Surrogate-model predictions

[ML-r²SCAN+rVV10] Cmcm HfSi2(010) on Fm-3m K2S(111) (remark: this method failed a lab check: work of separation): work of separation = 0.33 J/m2
[ML-r²SCAN+rVV10] Pm-3m Ni3Ge(100) on Cmcm ZrSi2(021): work of separation = 4.81 J/m2
[ML-r²SCAN+rVV10] SrPd2(100) on Ba2ZnO3(001) (remark: this method failed a lab check: work of separation): work of separation = 1.34 J/m2
[ML-r²SCAN+rVV10] Si(110) on LiRhO2(0001): work of separation = 0.63 J/m2
[ML-r²SCAN+rVV10] Pm-3m TiRe(100) on Im-3m Ta(100): work of separation = 5.44 J/m2
[ML-r²SCAN+rVV10] P21/c MoO2(10-1) on Pnma TiSi(110): work of separation = 2.18 J/m2
[ML-r²SCAN+rVV10] RuSb2(010) on cubic CdSe(110): work of separation = 0.93 J/m2
[ML-r²SCAN+rVV10] Ce(001)/BaWO4(001) (remark: this method failed a lab check: a work of adhesion's change between two substrates): work of separation = 1.03 J/m2
[ML-r²SCAN+rVV10] GaAs(111)B on Nd2O3(0001): work of separation = 0.91 J/m2
[ML-r²SCAN+rVV10] NbTe2(20-1) on CeO2(111) (remark: this method failed a lab check: work of separation): work of separation = 0.47 J/m2
[ML-r²SCAN+rVV10] TiSi2(010) [Cmcm] on Cu(110): work of separation = 3.64 J/m2
[ML-r²SCAN+rVV10] ThP(100) on Y3Ge4(001): work of separation = 1.34 J/m2
[ML-r²SCAN+rVV10] Zr2Si(101) on YSe(100): work of separation = 1.84 J/m2
[ML-r²SCAN+rVV10] NaBr(100) on Na2HgO2(001): work of separation = 0.25 J/m2
[ML-r²SCAN+rVV10] SiS2(110) on cubic ZnS(110): work of separation = 0.17 J/m2
[ML-r²SCAN+rVV10] PtGe2(010) on MoN(11-20): work of separation = 2.4 J/m2